Approximate values from a learned model for materials that may not exist.

When Sn on Sb's site in CaAgSb [Pnma] is calculated with ML-DFT-HSE06 (remark: further charges may be stable), the transition level above valence band (0/-1) is 0.00 eV.
We ran ML-DFT-HSE06 on a Na dopant on a Sr site in cubic SrTe [Fm-3m, No. 225] (remark: further charges may be stable) and found that its transition level above valence band (0/-1) is 0.12 eV.
When Pt on Y's site in Y2(CN2)3 [R-3c] is calculated with ML-r2SCAN with HSE06 band edges (remark: further charges may be stable), the transition level above valence band (0/-1) is 2.03 eV.
When a Sr dopant on an Ag site in monoclinic Ag3Cu10K2Se20V5 [P2, No. 3] is calculated with ML-r2SCAN+rVV10 with HSE06 band edges (remark: further charges may be stable), the transition level above valence band (0/-1) is 1.42 eV.